Estimates for ideal, clean interfaces

Within ML-r2SCAN+rVV10, Fm-3m CaS(100) grown on I-42m Cu2ZnGeSe4(001) is found to have a work of separation of 0.78 J/m².